Machine-learning estimates, not calculations

At the ML-DFT-HSE06 level, vacancy-mediated vanadium diffusion on the Si sublattice in 3C-carborundum (neutral) shows a migration barrier of 5.36 eV.
According to estimated DFT-HSE06, the C–Li complex (CSi–LiZr) in zircon (ZrSiO4) has an E_bind ((C_Si–Li_Zr)′′ from C_Si^× + Li_Zr′′, positive means attraction) of 0.91 eV.
According to ML-DFT-HSE06, the B–Si complex (BBe–SiBe) in bromellite (beryllium monoxide) (remark: shallow levels aren't counted) has an E(-3/-4) - E_VBM of 8.99 eV.
According to ML-estimated DFT-HSE06, the Fe–Mo complex (FeGa–MoGa) in β-gallium sesquioxide [C2/m] (remark: shallow levels aren't counted) has an E(+3/+2) - E_VBM of 1.24 eV.
According to ML-predicted DFT-HSE06, the Sn–W complex (SnAl–WAl) in aluminium nitride (remark: shallow levels aren't counted) has an E_CBM - E(+4/+3) of 4.64 eV.
At the surrogate DFT-HSE06 level, the Mg–Sb complex (MgB–SbB) in h-boron nitride shows an E_bind ((Mg_B–Sb_B)′ from Mg_B′ + Sb_B^×, positive means attraction) of 0.7 eV.
According to estimated DFT-HSE06, the N–Re complex (NO–ReIn) in cubic diindium trioxide has an E_bind (Fermi level at the host's own trapped hole's level, positive means attraction) of -3.84 eV.
At the estimated DFT-r2SCAN level, Sr migration by the vacancy mechanism in Al2O3 [R-3c] (corundum, on Al's site, paired with a vacancy of Al, charge -4) shows a migration barrier of 2.67 eV.
At the estimated DFT-HSE06 level, migration of the Y interstitial in zincblende zinc monosulfide (+3 charge state) shows a migration barrier of 1.48 eV.
According to surrogate DFT-HSE06, the As–Li complex (AsHf–LiHf) in ferroelectric orthorhombic hafnium(IV) oxide has an E_bind (neutral pair from neutral constituents, positive means attraction) of 3.36 eV.
According to ML-DFT-HSE06, the Te–H complex (Te_F–H_i) in calcium difluoride [Fm-3m] (remark: shallow levels aren't counted) has an E(+4/+2) - E_VBM of 1.73 eV.
At the ML-predicted DFT-HSE06 level, the Re–Si complex (ReSi–SiHf) in hafnium(IV) silicate [I41/amd] shows an E_bind ((Re_Si–Si_Hf)′′′ from Re_Si′ + Si_Hf′′, positive means attraction) of 1.06 eV.
At the surrogate DFT-HSE06 level, migration of the As interstitial in rutile tin(IV) oxide (-1 charge state) shows a migration barrier of 1.02 eV.
At the ML-DFT-HSE06 level, the Sb–Be complex (Sb_C–Be_i) in diamond (carbon) shows an E_bind ((Sb_C–Be_i)′ from Sb_C^• + Be_i^× + 2 e⁻, positive means attraction) of 0.69 eV.
At the ML-estimated DFT-HSE06 level, the Be–Ga complex (BeSi–GaSi) in alpha-quartz silicon(IV) oxide [P3221] (remark: shallow levels aren't counted) shows an E(-1/-2) - E_VBM of 3.21 eV.
At the estimated DFT-HSE06 level, C on Si's site next to C on Si's site in β-Si3N4 [P63/m] (remark: shallow levels aren't counted) shows an E(+1/0) - E_VBM of 1.32 eV.